Surrogate-model predictions

cubic Cs2GeF6(110) on top of cubic NaI(110)
functional: ML-estimated r2SCAN+rVV10
W_sep: 0.3 J m⁻²

hexagonal MoP(0001) on top of orthorhombic TiGe2(010)
functional: ML-estimated r2SCAN+rVV10
W_sep: 4.1 J m⁻²

NiAl(110) coating on ZnO(11−20) (wurtzite structure)
functional: ML-estimated r2SCAN+rVV10
remark: this method failed a lab check: a work of adhesion's change between two substrates
W_sep: 1.5 J m⁻²

hexagonal LaGa2(0001) on top of orthorhombic ZnAs(001)
functional: ML-estimated r2SCAN+rVV10
remark: this method failed a lab check: work of separation
W_sep: 1.9 J m⁻²

cubic KMgF3(100) on top of orthorhombic SiSe2(110)
functional: ML-estimated r2SCAN+rVV10
W_sep: 0.2 J m⁻²

cubic HfN(100) on top of cubic LiTl(110)
functional: ML-estimated r2SCAN+rVV10
W_sep: 1.3 J m⁻²

tetragonal TaRu(110) on top of trigonal BaMg2Sb2(0001)
functional: ML-estimated r2SCAN+rVV10
remark: this method failed a lab check: work of separation
W_sep: 2.1 J m⁻²

cubic Ag(111) on top of rhombohedral CaPdF6(11-20)
functional: ML-estimated r2SCAN+rVV10
remark: this method failed a lab check: work of separation
W_sep: 1.2 J m⁻²

cubic HfMo2(111) on top of cubic CeO2(110)
functional: ML-estimated r2SCAN+rVV10
remark: this method failed a lab check: work of separation
W_sep: 2.6 J m⁻²

cubic ScNi2(110) on top of cubic MgPd(110)
functional: ML-estimated r2SCAN+rVV10
W_sep: 3 J m⁻²

tetragonal Ti2N(110) on top of hexagonal V2AlC(0001)
functional: ML-estimated r2SCAN+rVV10
W_sep: 3.9 J m⁻²

orthorhombic Pd3B(010) on top of orthorhombic Hf3AlN(001)
functional: ML-estimated r2SCAN+rVV10
W_sep: 3.9 J m⁻²

cubic LaS(100) on top of hexagonal BaAgP(10-10)
functional: ML-estimated r2SCAN+rVV10
remark: this method failed a lab check: work of separation
W_sep: 0.7 J m⁻²

monoclinic V2O5(001) on top of orthorhombic Ag2GeS3(100)
functional: ML-estimated r2SCAN+rVV10
W_sep: 0.2 J m⁻²

tetragonal Ca3BN3(110) on top of orthorhombic SrCaSi(001)
functional: ML-estimated r2SCAN+rVV10
W_sep: 1.3 J m⁻²

hexagonal NbN(10-10) on top of tetragonal BiOF(001)
functional: ML-estimated r2SCAN+rVV10
remark: this method failed a lab check: work of separation
W_sep: 0.6 J m⁻²

TiAl(101) coating on Mo2B(101) (CuAl2 structure)
functional: ML-estimated r2SCAN+rVV10
remark: this method has passed no lab check, and failed one on pairs that react
W_sep: 4.1 J m⁻²

P-31m Ta2N(0001) on P6/mmm AlB2(0001)
functional: ML-estimated r2SCAN+rVV10
W_sep: 7.2 J m⁻²

I4/mcm Mo5Si3(110) on Immm Li2PdO2(001)
functional: ML-estimated r2SCAN+rVV10
remark: this method failed a lab check: work of separation
W_sep: 1.3 J m⁻²

Cmcm TiSi2(001) on I-42d CuInS2(101)
functional: ML-estimated r2SCAN+rVV10
remark: this method failed a lab check: work of separation
W_sep: 1.1 J m⁻²

tetragonal ZrH2(101) on top of rhombohedral Ti5Al2C3(0001)
functional: ML-estimated r2SCAN+rVV10
W_sep: 3 J m⁻²

cubic YRh2(110) on top of cubic PrHg(110)
functional: ML-estimated r2SCAN+rVV10
W_sep: 3.1 J m⁻²

I4/mcm Fe2B(001) on Pm-3m PdCu3(100)
functional: ML-estimated r2SCAN+rVV10
W_sep: 4.4 J m⁻²

hexagonal ZrNi3(10-10) on top of cubic Ti3InN(100)
functional: ML-estimated r2SCAN+rVV10
W_sep: 4.1 J m⁻²

cubic Pd(111) on top of cubic InTe(100)
functional: ML-estimated r2SCAN+rVV10
W_sep: 2.1 J m⁻²

hexagonal MoN(10-11) on top of hexagonal WC(10-11)
functional: ML-estimated r2SCAN+rVV10
W_sep: 6.1 J m⁻²

hexagonal MgB2(10-10) on top of orthorhombic Pb3O4(110)
functional: ML-estimated r2SCAN+rVV10
remark: this method failed a lab check: work of separation
W_sep: 2.6 J m⁻²

hexagonal AuSn(10-10) on top of hexagonal ZrB2(10-11)
functional: ML-estimated r2SCAN+rVV10
W_sep: 1.9 J m⁻²

Fm-3m CaSe(100) on R-3 ZnTiO3(10-14)
functional: ML-estimated r2SCAN+rVV10
W_sep: 0.8 J m⁻²

Pbcn Rh2O3(100) on R-3c Cr2O3(01-12)
functional: ML-estimated r2SCAN+rVV10
W_sep: 3.6 J m⁻²

cubic Pd(100) on top of orthorhombic K2PtS2(011)
functional: ML-estimated r2SCAN+rVV10
remark: this method failed a lab check: work of separation
W_sep: 1.2 J m⁻²

hexagonal Ti3Al(0001) on top of hexagonal WB2(0001)
functional: ML-estimated r2SCAN+rVV10
W_sep: 6.3 J m⁻²